* Ba8Sc4TaNb3Te24 (P42/n): ML-r2SCAN+rVV10 predicted band gap 0.2 eV
* stillwellite-type LaSiBO5 (P3_1), oxygen vacancy (V_O), defect formation energy minimized over growth conditions: ML-r2SCAN with HSE06 band edges (remark: further charges may be stable) formation energy with Fermi level in mid gap 1.3 eV
* KCl (001)/Ir (111) interface: ML-r2SCAN+rVV10 with HSE06 band edges electron barrier 3.6 eV
* Ba2SiO4 (P4/nmm): ML-r²SCAN predicted band gap 4.4 eV
* Pd13Au2 (P-1), (100) face: ML-r²SCAN work function 5.1 eV
* Te85La9Ge6 glass: ML-r2SCAN with HSE06's shift (remark: a learned potential made the glass; this method failed a lab check) predicted Tauc gap 0.6 eV
* Ag2TeSn (R3m): ML-r²SCAN bulk modulus 53 GPa
* AlInGa3AgS8 (Pnma): ML-HSE06 electronic permittivity 5.2
* Y2O3-PbO glass (45 mol% PbO, balance Y2O3): ML-r2SCAN+rVV10 (remark: a learned potential made the glass) formation energy -3.1 eV/atom
* HfO2-La2O3-TiO2 glass (22.7 mol% La2O3 and 6.1 mol% TiO2, balance HfO2): ML-r2SCAN+rVV10 (remark: a learned potential made the glass) density 7.9 g/cm³
* a-Y0.6Si0.4O1.7 in contact with 4H-SiC: ML-r2SCAN with hybrid band edges (remark: a learned potential made the glass; this method failed a lab check) electron barrier 1.3 eV
* KNaP6O16 (P4): ML-r²SCAN mean electron effective mass 0.6 m_e
* Ti2CCl2/PdSe2 monolayer: ML-r2SCAN+rVV10 unrelaxed work of separation 0.2 J/m²
* Cs4HfGeO6 (C2): ML-r²SCAN hole mass 6 m_e
* Sc2C (01-11) [P-3m1] on a Nb2O5 (100) [C2/c] substrate: ML-r2SCAN+rVV10 with HSE06 band edges (remark: this method failed a lab check) electron barrier 0.3 eV
* Bi3O3Te (R-3): ML-r²SCAN formation energy -0.9 eV/atom
* DyLa3 (P6_3/mmc), (11-23) face: ML-r²SCAN adsorption energy of H by r2SCAN -1.0 eV
* NiCu3 (Pm-3m), vacancy-mediated copper self-diffusion, path: the easiest: ML-r2SCAN on a learned potential's paths migration barrier 0.8 eV
* Si0.56La0.44O1.02N0.5 glass: ML-r²SCAN (remark: a learned potential made the glass) formation energy -2.7 eV/atom
* CaCl2F12 (P-3): ML-r²SCAN mean electron effective mass 7 m_e
* Hf2Ga on AlGaAs2 (110): ML-r2SCAN with HSE06 band edges (remark: this method failed a lab check) electron barrier 0.7 eV
* BaCa2Ti2S7 (Cmc2_1): ML-HSE06 with spin-orbit coupling predicted band gap 1.1 eV
* Y15Ho2Bi3Se16 (Pm-3m): ML-r2SCAN+rVV10 (remark: 4f levels left out) predicted band gap 0.0 eV
* amorphous Zr42Si32La26 oxide: ML-r2SCAN+rVV10 (remark: a learned potential made the glass) Young's modulus 96 GPa
* Tl4BrClF2 (Pmmn): ML-r²SCAN formation energy -1.5 eV/atom
* TiO2-Lu2O3-Al2O3 glass (26.8 mol% Lu2O3 and 7.4 mol% Al2O3, balance TiO2): ML-r²SCAN (remark: a learned potential made the glass) static dielectric constant 20
* P2O5/B2O3/La2O3-doped SiO2 glass (6.9 mol% P2O5, 4.6 mol% B2O3 and 4 mol% La2O3): ML-r²SCAN (remark: a learned potential made the glass) static dielectric constant 4.8
* Sr4Hf3Ge3Pb3O19 (P-1): ML-r²SCAN hole mass 2.3 m_e
* MoMn2GaN (P-6m2), (21-30) surface: ML-r²SCAN adsorption energy of H by r2SCAN -0.6 eV
* Hf2Ni on H-terminated diamond (001): ML-r2SCAN with HSE06 band edges (remark: this method failed a lab check) electron barrier 4.5 eV
* Si0.8Ti0.1Al0.1O1.35N0.4 glass: ML-r²SCAN (remark: a learned potential made the glass) formation energy -2.4 eV/atom
* KRb4NbSe2O9 (R-3): ML-r²SCAN formation energy -1.9 eV/atom